Output of a DFT surrogate.

Formula, Space group, Case, Method, Remark, Result
La4Y2Al12Ir3Pd3, No. 38, -, ML-GGA-PBEsol, -, bulk modulus B 99 GPa
Al0.75Ta0.13Si0.12O1.69 glass, -, -, ML-r2SCAN+rVV10, a learned potential made the glass, ΔE_form -3.15 eV atom⁻¹
Sc8NiSn2, No. 71, -, ML-r²SCAN, -, predicted electronic band gap 0.00 eV
Fe15Ni17, No. 166, (0001) facet, ML-r²SCAN, -, work function φ 4.78 eV
Rh2P on 3C-SiC(001), -, -, ML-r²SCAN, -, interfacial energy γ 1.32 J/m2
K2PuS3, C2/m, (010) surface, ML-r²SCAN, -, IP 4.26 eV
AsPb2Se3Xe2, P3m1, -, ML-r2SCAN+rVV10, -, E_f -0.31 eV atom⁻¹
La8Al48Cu4Ir3Rh6, C2/m, -, ML-r²SCAN, -, intraband plasma frequency 2.68 eV
MoNOF7, Cm, (001) surface, ML-r²SCAN, -, IP 9.66 eV
ruthenium in palladium at 650 K, -, -, ML-r²SCAN, -, grain boundary segregation free energy -0.16 eV
Ga0.25In0.75P/In0.3125Ga0.6875As0.5P0.5 heterojunction on ZnTe(001), -, -, ML-HSE06+SOC, this method failed a lab check, conduction band discontinuity ΔEc (positive if higher in In0.3125Ga0.6875As0.5P0.5) -0.10 eV
TiSnO4, No. 109, point defect Nb_{Ti}, ML-r2SCAN with HSE06 band edges, further charges may be stable, ε(-1/0) − Ev 3.51 eV
Ga3Sn9Te3As13, Pmn21, -, ML-r2SCAN+rVV10, -, E_f -0.16 eV atom⁻¹
tin (100)–lead tungstate (001) interface, -, -, ML-r2SCAN+rVV10 with HSE06 band edges, -, electron injection barrier 1.13 eV
cadmium (0001)–barium sulfate (001) interface, -, -, ML-r2SCAN+rVV10 with HSE06 band edges, -, electron injection barrier 3.79 eV
KSi8As3, P-3m1, -, ML-r²SCAN, without LO-TO splitting, highest-frequency Γ mode without LO–TO splitting 492 cm-1
Ba2AlS4, No. 11, (10-1) facet, an ML model of the study of adsorption in HSE06+D4 (starting from r2SCAN's structures), -, HSE06-D4 adsorption energy of OH 0.56 eV
barium aluminate, No. 62, -, ML-DD-RSH-CAM, -, predicted electronic band gap 6.72 eV
InP0.5As0.5/aluminum antimonide heterojunction on GaAs(001), -, -, ML-HSE06+SOC, this method failed a lab check, conduction band discontinuity ΔEc (positive if higher in AlSb) 0.38 eV
alumina–SnV interface, -, -, ML-r²SCAN, a learned potential made the glass; this method failed a lab check, effective work function 4.38 eV
W3TeS5, No. 150, (10-10) facet, ML-r2SCAN+rVV10, -, IP 5.01 eV
MgPtSc2O6, No. 148, -, ML-r²SCAN, -, conduction-band effective mass 3.1 m₀
amorphous Al1O0.6N0.6 on InP, -, -, ML-r2SCAN with hybrid band edges, a learned potential made the glass; this method failed a lab check, conduction band discontinuity (barrier for electrons) 2.14 eV
amorphous Ge44Hf42Si14 oxynitride with 50% N, -, -, ML-r²SCAN, a learned potential made the glass, static dielectric constant 15.1
trigonal IrGe4 (10-10)/tetragonal La2Pd2O5 (100) interface, -, -, ML-r2SCAN+rVV10 with HSE06 band edges, this method failed a lab check, electron injection barrier 0.63 eV
Rb4Cu2BiSb, No. 38, point defect Vac_{Sb}, ML-HSE06, further charges may be stable, ε(0/+1) − Ev 1.38 eV
Lu4HfMo3O14, No. 2, temp. 300 K, ML-r2SCAN+U, -, monoisotopic lattice thermal conductivity 3.6 W m-1 K-1
SrNb2O4, No. 62, -, ML-LDA, -, E_f -2.81 eV atom⁻¹
Mo0.72Ni0.22B0.06 glass, -, -, ML-r²SCAN, a learned potential made the glass, ΔE_form 0.20 eV atom⁻¹
PtCuAl2, Cmcm, "Al and Pt on each other's sites, charge: 0", ML-r²SCAN, -, swap energy ΔE_swap for two nearby atoms 1.99 eV
indium phosphide (001) with a titanium hydride overlayer, -, -, ML-r²SCAN, -, interfacial energy γ 0.57 J/m2
SrLa5BiS7, No. 1, "Sr_La + La_Sr antisite pair, charge: 0", ML-r²SCAN, -, swap energy ΔE_swap for two nearby atoms -0.06 eV